Estimates only: a machine-learned model predicted what each named method would give, and no value below is a calculation or measurement. Some random noise has been added.

For reference, the surrogate HSE06 neutral complex binding energy for the Br-on-O substitution immediately neighbouring Zn substituting for Ti in TiO2 (P42/mnm) is 3.6 eV.
The value we adopt for the surrogate HSE06 pair stabilization energy (energy saved by combining two neutral defects into a neutral complex) of the O monovacancy in La2O3 (P-3m1) after capturing a single Ni interstitial is about 2.22 eV.
Result for CaF2 with a vacant Ca site sitting right next to one P atom in place of a host F atom, surrogate HSE06 level, neutral-state binding energy: 6.70 eV.
For In2O3 containing Mg at a site normally held by In and Au at an interstitial site as nearest neighbours, the pair stabilization energy (energy saved by combining two neutral defects into a neutral complex) expected from surrogate HSE06 is 1.56 eV.
The table lists the surrogate HSE06 pair binding energy for CeO2 (Fm-3m) with one Te atom in place of a host O atom sitting right next to one Cl atom in an interstitial position (remark: all defects neutral) as about 0.5 eV.
We consider vanadium on the Y sublattice with a single Cl atom replacing O as its nearest neighbour in Y2O3, for which the surrogate HSE06 neutral-pair binding energy is 0.45 eV.
For the neutral-pair binding energy (positive when the pair is more stable than its separate neutral parts) for the 1NN complex of the Ta interstitial with the H-on-O substitution in Y2O3, the surrogate HSE06 value is about 1.1 eV.
